Q: What does ML-DFT-r2SCAN give for the Rh(Ta) alloy at 750 K?
A: The Gibbs energy of GB segregation is -0.18 eV.

Q: What does ML-DD-r²SCANH give for MgO₁₆Ta₆ (Pm)?
A: The predicted band gap E_g is 4.91 eV.

Q: What does ML-r²SCAN+rVV10 give for Ta2Tl4Se3 (P4/nmm)?
A: The formation enthalpy is -0.49 eV/atom.

Q: What does ML-DFT-r2SCAN give for the Pt(Ba) alloy at 700 K?
A: The Gibbs energy of GB segregation is -1.94 eV.

Q: What does ML-DFT-r2SCAN give for B₂O₇Ti₂ (241) (C2/m)?
A: The surface formation energy is 0.69 J m-2.

Task: estimate the ML-r²SCAN with HSE06 band edges result for Zr on the Ge site (Zr_Ge) in Ca₃Ge₂O₉Zr (P2₁/c) (remark: further charges may be stable).
Answer: (0/-1) defect level above the top of the valence band 5.38 eV

Task: estimate the ML-r²SCAN+rVV10 result for hexagonal MnTe (112̄0) on a trirutile-type Bi₂MgO₆ (110) substrate (remark: this method failed a lab check).
Answer: work of interfacial separation 2.73 J m-2

Task: estimate the ML-r²SCAN+rVV10 result for orthorhombic LaYO₃ (100) on an orthorhombic CuSe₂ (010) substrate (remark: this method failed a lab check).
Answer: work of interfacial separation 0.82 J m-2

Task: estimate the ML-r²SCAN+rVV10 with HSE06 band edges result for 1L PtSe₂ supported on Ni (111) (remark: this method failed a lab check).
Answer: n-SBH 1.12 eV

Task: estimate the ML-r²SCAN with HSE06 band edges result for O on the Te site (O_Te) in Ge₁₂SSe₇Te₄ (Fdd2) (in the growth that favours it most) (remark: further charges may be stable).
Answer: E_form (E_F at midgap) 1.28 eV

Task: estimate the ML-DFT-HSE06 result for AlCsF₆Pd (P3̄1c).
Answer: predicted band gap E_g 4.36 eV

Q: What does ML-DFT-r2SCAN give for a single copper impurity atom in gallium (Ga) (P6₃/mmc)?
A: The solution energy relative to the elemental solute is 0.25 eV.